Crystal	Method	Remark	E_c − E_F at the interface [eV]
ScGa on c-BN(110)	ML-r2SCAN with HSE06 band edges	this method failed a lab check	3.01
VIr/CdTe(001) Schottky contact	ML-r2SCAN with HSE06 band edges	this method failed a lab check	0.56
PtTe2/InAs(110) Schottky contact	ML-r2SCAN with HSE06 band edges	this method failed a lab check	-0.27
PtGe/diamond(111) Schottky contact	ML-r2SCAN with HSE06 band edges	this method failed a lab check	4.38
HfNi2Ga/H-terminated diamond(100) Schottky contact	ML-r2SCAN with HSE06 band edges	this method failed a lab check	4.91
TaCr2/SiGe(100) Schottky contact	ML-r2SCAN with HSE06 band edges	this method failed a lab check	0.63
YSe on AlGaN2(000-1)	ML-r2SCAN with HSE06 band edges	this method failed a lab check	1.44
VSn2/ZnO(0001) Schottky contact	ML-r2SCAN with HSE06 band edges	this method failed a lab check	-0.57
TaB/6H-SiC(0001) Schottky contact	ML-r2SCAN with HSE06 band edges	this method failed a lab check	1.07
PdSi/AlGaN2(000-1) Schottky contact	ML-r2SCAN with HSE06 band edges	this method failed a lab check	1.86
Zr3Ir/Cd2SeTe(001) Schottky contact	ML-r2SCAN with HSE06 band edges	this method failed a lab check	-0.09
CoGa3 on Ge(001)	ML-r2SCAN with HSE06 band edges	this method failed a lab check	0.55
IrSn2/4H-SiC(000-1) Schottky contact	ML-r2SCAN with HSE06 band edges	this method failed a lab check	1.43
Ni3Sn4/GaSb(110) Schottky contact	ML-r2SCAN with HSE06 band edges	this method failed a lab check	0.41
Ca/α-Ga2O3(11-20) Schottky contact	ML-r2SCAN with HSE06 band edges	this method failed a lab check	0.23
Mg3La/ZnO(10-10) Schottky contact	ML-r2SCAN with HSE06 band edges	this method failed a lab check	-0.23
ScNi/4H-SiC(000-1) Schottky contact	ML-r2SCAN with HSE06 band edges	this method failed a lab check	1.35
Pd5B2/Si(111) Schottky contact	ML-r2SCAN with HSE06 band edges	this method failed a lab check	0.62
WRh3/GaAs(100) Schottky contact	ML-r2SCAN with HSE06 band edges	this method failed a lab check	0.68
V5Si3/SiGe(110) Schottky contact	ML-r2SCAN with HSE06 band edges	this method failed a lab check	0.65
Cu2Sb/Si(100) Schottky contact	ML-r2SCAN with HSE06 band edges	this method failed a lab check	0.47
ZrB12 on InAs(001)	ML-r2SCAN with HSE06 band edges	this method failed a lab check	-0.49
TaPd2 on 3C-SiC(110)	ML-r2SCAN with HSE06 band edges	this method failed a lab check	0.63
Pt2Ga3/InGaAs2(110) Schottky contact	ML-r2SCAN with HSE06 band edges	this method failed a lab check	0.03